Estimates, from a fitted model

# ML-estimated band-gap energy [eV]; ML-estimated Young's modulus [GPa]; ML-estimated thermal conductivity λ [W/mK]
BaSnTi₃Ag₂O₁₀ is 2.8 169 1.4
Cu₁.₉K₀.₁O is 2.3 33.4 2.4
NaLa3Tl2Se6 is 2.0 54 0.76
PbTe₀.₈₄Se₀.₁₆ is 0.24 61 1.4
SrHf₀.₀₈Ti₀.₉₂O₃ is 3.2 266 7.1
In₀.₅₃Ga₀.₃₇Al₀.₁As₀.₄Sb₀.₆ is 0.51 71 2.8
Rb₇TaAs₄ is 1.2 18.4 0.64
TbCrS3 is 1.2 124 2.0
WS₁.₉₃Se₀.₀₇ is 2.0 103 79
RbTbF₄ is 9.9 63 2.3
Zn₀.₉Sn₀.₁S is 3.0 77 3.4
BAsSe₄ (Ibam, No. 72) is 1.7 23.6 2.7
KZn₁.₈₈Cu₀.₁₂BBr₂O₃ is 5.3 32.4 2.0
Ce3Mg0.35Mn0.15SiS7 is 2.3 76 1.2
In₀.₂₁Ga₀.₇As₀.₃P₀.₇₉ is 1.9 111 6.5
Mg₀.₉₃CaCd₁.₀₇N₂ is 2.0 162 5.2